Task: estimate the ML-r2SCAN+rVV10 with HSE06 band edges result for Ni(111)/WSe2 monolayer (remark: this method failed a lab check).
Answer: n-type barrier height 0.83 eV

Q: What does ML-r2SCAN give for orthorhombic GaSrCsSe3 in Cmcm?
A: The elastic shear modulus is 11.3 GPa.

Q: What does ML-r2SCAN+rVV10 give for triclinic C8H5Mn2NO8 in P-1?
A: The r2SCAN-BTE orientationally averaged lattice thermal conductivity at 300 K in the isotopically pure limit is 2.01 W/m-K.

Task: estimate the ML-r2SCAN+rVV10 with HSE06 band edges result for Hf(0001) on RbF(100) (remark: this method failed a lab check).
Answer: n-type barrier height 0.77 eV

Task: estimate the ML-r2SCAN result for a (201) slab of monoclinic UTlO4F in Cc.
Answer: E_surf 0.40 J/m2

Task: estimate the ML-r2SCAN result for amorphous Sb65La35 oxynitride with 12% N (remark: a learned potential made the glass).
Answer: estimated Eg including tail states 2.59 eV

Task: estimate the ML-r2SCAN+rVV10 result for a dilute substitutional B impurity (B_As) in orthorhombic As (arsenic) in Cmce.
Answer: solution energy relative to the elemental solute 1.34 eV

Task: estimate the ML-r2SCAN result for a neutral Ce-site vacancy (V_Ce) in tetragonal RuCeSi in P4/nmm (Ce-rich limit).
Answer: formation enthalpy 3.18 eV

Q: What does ML-r2SCAN give for Ca2NiSn2 in C2/m?
A: The elastic shear modulus is 30.1 GPa.

Task: estimate the ML-r2SCAN+rVV10 result for the TaS2(0001)/ZrSi2(010) interface (remark: this method failed a lab check).
Answer: work of separation 2.37 J/m2

Task: estimate the ML model of a learned potential result for amorphous Mg56Si24Al20 oxide.
Answer: mass density 2.79 g/cm3

Q: What does ML-r2SCAN+rVV10 give for a NiAl(110) coating on Pd2Si(0001) (remark: this method failed a lab check)?
A: The work of separation is 2.87 J/m2.